Surrogate-model predictions for possibly hypothetical materials (not simulated directly):

ML-r2SCAN meta-GGA run on Zn3NiPt2In3 in P63mc finished: least unscreened plasma energy over polarisations = 5.0 eV